Surrogate-model predictions

ML-estimated r2SCAN+rVV10 gives P42/mnm CrO2(101) on I4122 CdAs2(110) (remark: this method failed a lab check: work of separation) an interfacial work of separation of 1.1 J/m2.
ML-estimated r2SCAN+rVV10 predicts that YGe3(010) grown on Sb2S3(100) (remark: this method failed a lab check: work of separation) has an interfacial work of separation of 1.95 J/m2.
ML-estimated r2SCAN+rVV10 gives P4/mmm NbIr(110) on P63/mmc Mg(0001) an interfacial work of separation of 3.08 J/m2.
ML-estimated r2SCAN+rVV10 gives ZrGe2(021) grown on SrSn2As2(0001) an interfacial work of separation of 0.77 J/m2.
ML-estimated r2SCAN+rVV10 predicts that InGaAs2(100) [zincblende (110)] grown on GdInO3(10-10) has an interfacial work of separation of 0.88 J/m2.
ML-estimated r2SCAN+rVV10 gives TaS2(0001) grown on YB6(110) an interfacial work of separation of 1.69 J/m2.
ML-estimated r2SCAN+rVV10 gives KAuO2(010) grown on LiAlSi(110) an interfacial work of separation of 0.57 J/m2.
ML-estimated r2SCAN+rVV10 gives CoB(110) grown on CaZrO3(010) (remark: this method failed a lab check: work of separation) an interfacial work of separation of 2.18 J/m2.
ML-estimated r2SCAN+rVV10 predicts that La(001) on HfO2(−111) (baddeleyite structure) (remark: this method failed a lab check: a work of adhesion's change between two substrates) has an interfacial work of separation of 1.55 J/m2.
ML-estimated r2SCAN+rVV10 predicts that P6/mmm FeSn(20-21) on Pnma Nb2C(100) has an interfacial work of separation of 2.58 J/m2.
ML-estimated r2SCAN+rVV10 predicts that InGaAs2(100) [zincblende (110)] grown on NaAlF4(010) has an interfacial work of separation of 0.21 J/m2.
ML-estimated r2SCAN+rVV10 predicts that TiO2(110) (P4_2/mnm) grown on ZnSnP2(101) has an interfacial work of separation of 0.69 J/m2.
ML-estimated r2SCAN+rVV10 predicts that YSe(100) grown on SrRuO3(010) has an interfacial work of separation of 4.5 J/m2.
ML-estimated r2SCAN+rVV10 gives CoSi(100) grown on Y6WO12(01-12) (remark: this method failed a lab check: work of separation) an interfacial work of separation of 1.17 J/m2.
ML-estimated r2SCAN+rVV10 gives IrSi(101) grown on ThN(100) an interfacial work of separation of 2.63 J/m2.
ML-estimated r2SCAN+rVV10 gives Pm-3m RbCaF3(100) on Pnna GeAsSe(001) an interfacial work of separation of 0.24 J/m2.
ML-estimated r2SCAN+rVV10 gives ThTe(110) grown on Ti6Ge5(010) an interfacial work of separation of 2.17 J/m2.
ML-estimated r2SCAN+rVV10 gives hexagonal NbN(10-10) grown on DyCl3(010) (remark: this method failed a lab check: work of separation) an interfacial work of separation of 0.27 J/m2.
ML-estimated r2SCAN+rVV10 gives Zr5Ge3(10-10) grown on Ru(10-10) an interfacial work of separation of 4.84 J/m2.
ML-estimated r2SCAN+rVV10 gives Ca(111) on Na2O(110) (antifluorite structure) (remark: this method failed a lab check: a work of adhesion's change between two substrates) an interfacial work of separation of 1.05 J/m2.
ML-estimated r2SCAN+rVV10 gives SmRh(111) grown on Ti5Se4(110) an interfacial work of separation of 1.95 J/m2.
ML-estimated r2SCAN+rVV10 gives Pt(001)/V-terminated V3Si(001) (A15 structure) (remark: this method has passed no lab check, and failed one on pairs that react) an interfacial work of separation of 5.93 J/m2.
ML-estimated r2SCAN+rVV10 predicts that Pt2B(0001) grown on RbO(011) (remark: this method failed a lab check: work of separation) has an interfacial work of separation of 0.81 J/m2.
ML-estimated r2SCAN+rVV10 predicts that RuSb2(010) grown on AgInSe2(101) has an interfacial work of separation of 0.93 J/m2.
ML-estimated r2SCAN+rVV10 gives V8N(100) grown on CoSi(100) an interfacial work of separation of 4.89 J/m2.
ML-estimated r2SCAN+rVV10 gives Ag(001)/TiAl-terminated Ti3AlC(111) (antiperovskite structure) (remark: this method has passed no lab check, and failed one on pairs that react) an interfacial work of separation of 2.83 J/m2.
ML-estimated r2SCAN+rVV10 predicts that P63/mmc MoSe2(0001) on Fdd2 PdF4(100) has an interfacial work of separation of 0.82 J/m2.
ML-estimated r2SCAN+rVV10 predicts that Fm-3m PaAs(100) on Fm-3m PrH2(111) has an interfacial work of separation of 1.38 J/m2.
ML-estimated r2SCAN+rVV10 predicts that P4/mmm TaRu(101) on R-3m AgScO2(11-20) (remark: this method failed a lab check: work of separation) has an interfacial work of separation of 2.77 J/m2.
ML-estimated r2SCAN+rVV10 gives fcc Co(111) grown on GaP(110) (remark: this method failed a lab check: work of separation) an interfacial work of separation of 2.51 J/m2.
ML-estimated r2SCAN+rVV10 predicts that Pbca ZnAs(001) on P42/mbc PdSe(100) has an interfacial work of separation of 1.46 J/m2.
ML-estimated r2SCAN+rVV10 predicts that C2/m Ta2Te3(20-1) on P42/mnm CrO2(101) has an interfacial work of separation of 0.59 J/m2.